# Learned estimates of DFT results for known or invented materials (not first-principles results)

We ran ML-DFT (r2SCAN) on v_{C} (q = 0) in orthorhombic RuC₂ (Pnnm) (carbon-rich environment) and found that its defect formation energy is 0.74 eV.